| compound | symmetry | functional | remark | result |
|---|---|---|---|---|
| Y5TiN6 | C2/m | ML-DFT (r2SCAN) | probably metallic, and in good metals electrons carry most of the heat | minimum phonon thermal conductivity 1.72 W/(m K) |
| Cs2Li2SSe | P4mm | ML-r²SCAN+rVV10 | - | cohesive energy per atom 3.20 eV per atom |